Estimates, from a fitted model

# ML-estimated longitudinal velocity [km s⁻¹]
Ru6GaGe0.99Sn0.01: 5.6
CePS: 5.1
Mg3In2Ge3O12: 6.7
Zr0.56Hf0.56Ir0.98Sb0.9: 4.55
Ca2CrCdO6: 5.7
ZrSi3C2P2O9: 7.2
Ag2Re3Se6: 3.04
LuNi0.5Co0.5Sb: 4.30
K8Mg4.58Cu13.42Bi28: 2.67
VPO: 7.9
Zr0.92Hf0.08: 4.50
CsInBr6O2: 2.15
Na7Cd10Ge3AsP12: 4.20